Machine-learning estimates, not calculations

We ran estimated r2SCAN meta-GGA on Mn migration by the interstitial mechanism in MgO (space group Fm-3m) (rock-salt, charge +3) and found that its migration barrier is 1 eV. We ran ML-predicted HSE06 hybrid DFT on ruthenium hopping between interstitial positions in monoclinic HfO<sub>2</sub> (q=+2) and found that its migration barrier is 3.86 eV. When vacancy-assisted diffusion of substitutional indium on titanium sites in rocksalt TiC is calculated with surrogate r2SCAN meta-GGA, the migration barrier is 5.36 eV. We ran ML-predicted r2SCAN meta-GGA on argon hopping between interstitial positions in ordered crystalline InGaZnO<sub>4</sub> (q=0) and found that its migration barrier is 1.07 eV. We ran surrogate r2SCAN meta-GGA on vanadium hopping between interstitial positions in 3C-SiC (q=+2) and found that its migration barrier is 2.82 eV. We ran estimated r2SCAN meta-GGA on vacancy-assisted diffusion of substitutional bromine on fluorine sites in orthorhombic YF<sub>3</sub> (q=+1) and found that its migration barrier is 1.55 eV. When F migration by the vacancy mechanism in ZnTe (space group F-43m) (zinc-blende, on Te's site, paired with a vacancy of Te, charge +1) is calculated with ML-r2SCAN meta-GGA, the migration barrier is 1.9 eV. We ran ML-predicted HSE06 hybrid DFT on hafnium hopping between interstitial positions in bulk 2H-WSe<sub>2</sub> (q=+1) and found that its migration barrier is 1.91 eV. When molybdenum hopping between interstitial positions in tetragonal ZrO<sub>2</sub> (q=+4) is calculated with ML-estimated r2SCAN meta-GGA, the migration barrier is 2.19 eV. When Sn migration by the interstitial mechanism in Sc2O3 (space group Ia-3) (bixbyite, charge 0) is calculated with surrogate HSE06 hybrid DFT, the migration barrier is 1.26 eV. When arsenic hopping between interstitial positions in zircon-type ZrSiO<sub>4</sub> (q=-1) is calculated with ML-predicted HSE06 hybrid DFT, the migration barrier is 0.66 eV. When P migration by the vacancy mechanism in BeO (space group P63mc) (wurtzite, on O's site, paired with a vacancy of O, charge -1) is calculated with ML-r2SCAN meta-GGA, the migration barrier is 5.06 eV. When hydrogen hopping between interstitial positions in zincblende BAs (q=+1) is calculated with estimated HSE06 hybrid DFT, the migration barrier is 0.65 eV. We ran estimated r2SCAN meta-GGA on Ga migration by the vacancy mechanism in ZnSe (space group F-43m) (zinc-blende, on Se's site, paired with a vacancy of Se, charge +1) and found that its migration barrier is 1.68 eV. We ran ML-predicted r2SCAN meta-GGA on gold hopping between interstitial positions in fluorite-type CaF<sub>2</sub> (q=-1) and found that its migration barrier is 0.94 eV. When hydrogen hopping between interstitial positions in rhombohedral LaAlO<sub>3</sub> (q=+1) is calculated with ML-estimated HSE06 hybrid DFT, the migration barrier is 0.51 eV.